Machine-learning estimates for possibly hypothetical materials (not first-principles results):

Q: What does ML-r2SCAN with HSE06 band edges give for the point defect Vac_Al in trigonal Ca2Al2Te2S3 (space group P-3m1, no. 164) (remark: further charges may be stable)?
A: The (+/0) thermodynamic transition level above the valence band edge is 0.64 eV.

Task: estimate the ML-r2SCAN with HSE06 band edges result for the ZnO (10-10)/TiCr2 interface (remark: this method failed a lab check).
Answer: n-SBH -0.13 eV

Q: What does ML-r2SCAN+rVV10 with HSE06 band edges give for the Fm-3m ZrO2 (110)/Cmce Bi2TeO6 (010) heterointerface?
A: The VBO (ZrO2 relative to Bi2TeO6) is -0.31 eV.

Q: What does ML-r2SCAN+rVV10 with HSE06 band edges give for Dy on Cd's site in CdInPSe (space group R3m) (in the growth that favours it most) (remark: further charges may be stable)?
A: The formation energy (E_F = E_g/2) is 1.00 eV.

Q: What does ML-r2SCAN+rVV10 give for a F-43m AlAs (110)/I-42d CuBS2 (101) junction (remark: this method failed a lab check)?
A: The interfacial work of separation is 0.94 J/m².

Q: What does ML-DFT (r2SCAN) give for the (010) surface of Ba2CaAl (space group Imm2)?
A: The WF is 2.31 eV.

Task: estimate the ML-DFT (r2SCAN) result for pyrochlore holmium pyrogermanate.
Answer: hole eff. mass 2.36 mₑ

Q: What does ML-r2SCAN+rVV10 give for a R-3m NaScO2 (0001)/Fm-3m Au (111) junction (remark: this method failed a lab check)?
A: The interfacial work of separation is 0.66 J/m².

Task: estimate the ML-r2SCAN with HSE06 band edges result for the BAs (001)/CrB interface (remark: this method failed a lab check).
Answer: n-SBH 1.24 eV

Q: What does ML-r2SCAN with HSE06 band edges give for the Si (111)/Cr3Ga interface, with segregated Se (remark: this method failed a lab check)?
A: The n-SBH is 0.38 eV.

Q: What does ML-hybrid DFT (HSE06) give for orthorhombic CdPt2O5 (space group Cmcm, no. 63)?
A: The total (electronic + ionic) dielectric constant is 8.8.

Q: What does ML-r2SCAN+rVV10 give for a P3121 Te (10-10)/R-3m BaTiF6 (10-10) junction (remark: this method failed a lab check)?
A: The interfacial work of separation is 0.17 J/m².

Q: What does ML-r2SCAN with HSE06's shift give for amorphous Fe84Co16 oxynitride with 43% N (remark: a learned potential made the glass; this method failed a lab check)?
A: The predicted Tauc gap is 2.93 eV.

Task: estimate the ML-DFT (r2SCAN) result for tetragonal K2Nb3V3N9 (space group P-4m2, no. 115).
Answer: bulk modulus 159 GPa

Q: What does ML-DFT (r2SCAN) give for the point defect Vac_Ca× in tetragonal Y2CaZn (space group P4/mmm, no. 123) (in the calcium-rich limit)?
A: The E_form is 1.32 eV.

Task: estimate the ML-GW (G₀W₀@HSE06) result for Ba8In3Ga5O20 (space group R3m).
Answer: predicted bandgap energy 4.73 eV